Estimated by a model fitted to DFT

wurtzite GaN (P63mc), C on Ga's site next to interstitial Co by ML-estimated HSE06 → binding energy (positive if they attract) (C_Ga(+1) + Co_i(+2) → C_Ga–Co_i(+3)) 0.39 eV
tetragonal SnO, complex of a chlorine atom occupying an oxygen lattice site and a phosphorus atom occupying a tin lattice site by ML-HSE06 (remark: shallow levels aren't counted) → transition level above valence band (+2/0) 0.15 eV
Pt (Fm-3m), Au migration by the vacancy mechanism, fcc, on Pt's site, paired with a vacancy of Pt by ML-estimated r²SCAN → migration barrier 1.51 eV
rutile TiO₂, complex of a selenium atom occupying an oxygen lattice site and a tantalum atom occupying a titanium lattice site by ML-HSE06 (remark: shallow levels aren't counted) → transition level above valence band (+1/0) 3.08 eV
zincblende Si₀.₅Ge₀.₅ (No. 216), complex of a barium atom occupying a germanium lattice site and a hydrogen interstitial defect, chemically ordered alloy by estimated HSE06 → binding energy (positive if they attract) (Ba_Ge(+1) + H_i(-1) → Ba_Ge–H_i(0)) 1.38 eV
Si₂N₂O (No. 36), complex of an aluminum atom occupying a silicon lattice site and a strontium atom occupying a silicon lattice site by estimated HSE06 → binding energy (positive if they attract) (Al_Si(-1) + Sr_Si(0) → Al_Si–Sr_Si(-1)) 0.56 eV
B1 MgO, complex of a germanium atom occupying a magnesium lattice site and a selenium atom occupying an oxygen lattice site by ML-estimated HSE06 → binding energy (positive if they attract) (Ge_Mg(-1) + Se_O(0) → Ge_Mg–Se_O(-1)) 0.86 eV
ZrN (No. 225), nitrogen-vacancy-assisted migration of nitrogen-site vanadium, rock-salt by surrogate r²SCAN → migration barrier 3.75 eV
2H-MoS₂ (No. 194), complex of a carbon atom occupying a sulfur lattice site and an yttrium atom occupying a molybdenum lattice site by ML-HSE06 → binding energy (positive if they attract) (C_S(0) + Y_Mo(-1) + h⁺ → C_S–Y_Mo(0)) 0.88 eV
HfZrO4 (Pc), Cu on Zr's site next to Mg on Hf's site, an ordered alloy by ML-predicted HSE06 (remark: shallow levels aren't counted) → transition level below conduction band (-2/-3) 3.89 eV
SiC (F-43m), Au migration by the interstitial mechanism, 3C, charge -1 by surrogate HSE06 → migration barrier 1.88 eV
AlN (No. 186), interstitial cobalt (Coᵢ) diffusion, wurtzite, +3 charge state by ML-estimated r²SCAN → migration barrier 2.92 eV
CdTe (No. 216), interstitial hafnium (Hfᵢ) diffusion, zinc-blende, +4 charge state by surrogate r²SCAN → migration barrier 1.4 eV
InGaZnO₄ (No. 10), complex of a gallium-on-zinc antisite defect and a tantalum atom occupying an indium lattice site, chemically ordered alloy by ML-estimated HSE06 → binding energy (positive if they attract) (Fermi level at mid-gap) -0.55 eV
cubic BAs, complex of an aluminum atom occupying a boron lattice site and an aluminum atom occupying a boron lattice site by ML-estimated HSE06 → binding energy (positive if they attract) (between neutral defects) -0.14 eV
diamond cubic Si (Fd-3m), Te on Si's site next to interstitial Na by ML-HSE06 → binding energy (positive if they attract) (Te_Si(0) + Na_i(+1) → Te_Si–Na_i(+1)) 0.41 eV
cubic GaAs, complex of a tin atom occupying a gallium lattice site and a chlorine interstitial defect by ML-estimated HSE06 (remark: shallow levels aren't counted) → transition level above valence band (+2/0) 0.34 eV
monoclinic ZrO₂, complex of a cadmium atom occupying a zirconium lattice site and an iron atom occupying a zirconium lattice site by ML-predicted HSE06 (remark: shallow levels aren't counted) → transition level above valence band (-2/-3) 1.76 eV
GeO₂ (No. 136), germanium-vacancy-assisted migration of germanium-site beryllium, rutile, -6 charge state by ML-predicted r²SCAN → migration barrier 2.21 eV
BN (F-43m), O on N's site next to interstitial K by surrogate HSE06 (remark: shallow levels aren't counted) → transition level below conduction band (+1/0) 1.81 eV
monoclinic HfO2 (P21/c), Sn on Hf's site next to interstitial Mn by ML-HSE06 → binding energy (positive if they attract) (Sn_Hf(0) + Mn_i(-1) → Sn_Hf–Mn_i(-1)) 0.46 eV
GaP (No. 216), interstitial silicon (Siᵢ) diffusion, zinc-blende, neutral by ML-r²SCAN → migration barrier 0.78 eV
zincblende ZnSe (No. 216), complex of an oxygen atom occupying a selenium lattice site and a hydrogen interstitial defect by ML-estimated HSE06 → binding energy (positive if they attract) (O_Se(0) + H_i(+1) → O_Se–H_i(+1)) 0.92 eV
diamond (C), complex of tin at a substitutional site and a fluorine interstitial defect by surrogate HSE06 (remark: shallow levels aren't counted) → transition level above valence band (0/-1) 1 eV
2H-WS2 (P63/mmc), Zn on W's site next to interstitial Cr by ML-predicted HSE06 → binding energy (positive if they attract) (Zn_W(-3) + Cr_i(+1) → Zn_W–Cr_i(-2)) 2.26 eV
hexagonal La₂O₃, complex of a fluorine atom occupying an oxygen lattice site and a strontium atom occupying a lanthanum lattice site by ML-estimated HSE06 → binding energy (positive if they attract) (F_O(-1) + Sr_La(-1) → F_O–Sr_La(-2)) 0.09 eV
cassiterite (SnO₂), complex of a gallium atom occupying a tin lattice site and a rhenium atom occupying a tin lattice site by ML-HSE06 → binding energy (positive if they attract) (Fermi level at the valence band's top) 0.41 eV
wurtzite ZnO, complex of a bromine atom occupying an oxygen lattice site and a lithium atom occupying a zinc lattice site by estimated HSE06 (remark: shallow levels aren't counted) → transition level above valence band (+1/0) 0 eV
α-quartz SiO₂, complex of a copper atom occupying a silicon lattice site and a hydrogen interstitial defect by estimated HSE06 → binding energy (positive if they attract) (Cu_Si(0) + H_i(+1) → Cu_Si–H_i(+1)) 1.32 eV
rhombohedral LaAlO3 (R-3c), Ca on Al's site next to interstitial K by ML-predicted HSE06 → binding energy (positive if they attract) (Ca_Al(-1) + K_i(+1) → Ca_Al–K_i(0)) 0.31 eV
ZnTe (No. 216), zinc-vacancy-assisted migration of zinc-site niobium, zinc-blende, neutral by ML-HSE06 → migration barrier 1.54 eV
zircon-type HfSiO₄, complex of a silicon-on-oxygen antisite defect and a chlorine interstitial defect by ML-estimated HSE06 (remark: shallow levels aren't counted) → transition level above valence band (+1/0) 3.86 eV